- NiFeAgEu in F-43m: ML-r2SCAN intraband plasma frequency 3.39 eV
- Li30C12N7Cl3O7 in R3m, no. 160: ML-r2SCAN+rVV10 electron band mass 1.17 mₑ